Estimates for ideal, clean interfaces

Pnma GdAlO$_{3}$(001) grown on Pnma LaGaO$_{3}$(001) was studied in estimated r2SCAN+rVV10, where its work per unit area to separate the interface into two free surfaces equals 3.3 J m-2.

P6/mmm FeSn(0001) on P63/mmc Pt2B(10-10) was studied in estimated r2SCAN+rVV10, where its work per unit area to separate the interface into two free surfaces equals 3.1 J m-2.

R$\bar{3}$m Bi(01$\bar{1}$5) grown on I4/mmm In(001) was studied in estimated r2SCAN+rVV10, where its work per unit area to separate the interface into two free surfaces equals 0.7 J m-2.

P6$_{3}$/mmc Li$_{3}$As(10$\bar{1}$0) grown on R$\bar{3}$m KErS$_{2}$(10$\bar{1}$4) was studied in estimated r2SCAN+rVV10, where its work per unit area to separate the interface into two free surfaces equals 0.6 J m-2.

P6$_{3}$/mmc Ti$_{3}$SiC$_{2}$(0001) grown on Pnma HfSi(001) was studied in estimated r2SCAN+rVV10, where its work per unit area to separate the interface into two free surfaces equals 3.5 J m-2.

Fm-3m Ir(100) on P4/nmm LaOBr(001) was studied in estimated r2SCAN+rVV10 (remark: this method failed a lab check: work of separation), where its work per unit area to separate the interface into two free surfaces equals 0.5 J m-2.

R$\bar{3}$m YOF(0001) grown on R$\bar{3}$c InF$_{3}$(0001) was studied in estimated r2SCAN+rVV10, where its work per unit area to separate the interface into two free surfaces equals 0.6 J m-2.

P-3m1 HfTe2(0001) on Cmcm Ta3N5(001) was studied in estimated r2SCAN+rVV10 (remark: this method failed a lab check: work of separation), where its work per unit area to separate the interface into two free surfaces equals 0.6 J m-2.